These notes report only estimates from a machine-learned model of what the named methods would give, not calculations or measurements. Some random noise has been added.

Property: interface segregation energy; system: In on a host lattice site at the boundary between Si(111) and a film of CrGe (remark: an idealized interface); surrogate r2SCAN value: -1.3 eV.
For the Na (bcc)/SiGe(110) interface with a single vanadium interstitial (remark: an idealized interface), the surrogate r2SCAN segregation energy per atom (most stable interface position minus a position inside the semiconductor) is -1.36 eV.
Density functional theory with surrogate r2SCAN puts the segregation energy for the Al-on-Si substitution in the interfacial region of Mo3Si/Si(111) (remark: an idealized interface) at -1.3 eV.
Method: surrogate r2SCAN; property: segregation energy (energy change on moving the dopant from inside the semiconductor to its most stable interface site); structure: a single S interstitial sitting between the Zr2Si film and the SiGe(110) surface (remark: an idealized interface); value: -2.6 eV.
If you need the segregation energy (final minus initial energy as the dopant leaves the semiconductor interior for the best interface site) for an interstitial Pd atom at the plane of contact between amorphous Ho0.7Si0.3O1.41N0.16 and Ge(001) (remark: an idealized interface; a learned potential made the glass), surrogate r2SCAN gives -0.2 eV.
The interface segregation energy (lowest-energy interface site minus semiconductor bulk site) for a single Sn atom replacing Si at the buried interface of PdSn3-covered Si(110) (remark: an idealized interface), according to surrogate r2SCAN, is about -0.6 eV.
For the interface segregation energy (referenced to the dopant inside the semiconductor, negative if the best interface site attracts it) of a single S interstitial at the buried interface of ZrSi2-covered SiGe(110) (remark: an idealized interface), surrogate r2SCAN yields about -3.2 eV.
[surrogate r2SCAN] The solute segregation energy (energy with the dopant at its preferred interface site less that with it in the semiconductor) for an interface between VIr and Si(111) containing an interstitial C atom (remark: an idealized interface) is -2.1 eV.
In the surrogate r2SCAN description of Al at an interstitial site at the junction of Cu and Si(111) (remark: an idealized interface), the segregation energy per atom (most stable interface position minus a position inside the semiconductor) is -1.1 eV.
Going by surrogate r2SCAN, the solute segregation energy (energy with the dopant at its preferred interface site less that with it in the semiconductor) for one Ru atom in an interstitial position at the interface of ZrSi2 on Ge(111) (remark: an idealized interface) should be -2.49 eV.
With surrogate r2SCAN, the solute segregation energy (energy with the dopant at its preferred interface site less that with it in the semiconductor) for the Ta_i defect at the interface of Ru2Si on SiGe(110) (remark: an idealized interface) is -2.44 eV.
Entry for the Na interstitial at the boundary between Si(001) and a film of amorphous ErLaO3 (remark: an idealized interface; a learned potential made the glass): surrogate r2SCAN best-site segregation energy (interface minus semiconductor interior) = about -3.2 eV.
Surrogate r2SCAN puts the segregation energy (final minus initial energy as the dopant leaves the semiconductor interior for the best interface site) for Al on the Si sublattice where V3Si meets SiGe(110) (remark: an idealized interface) at -0.4 eV.
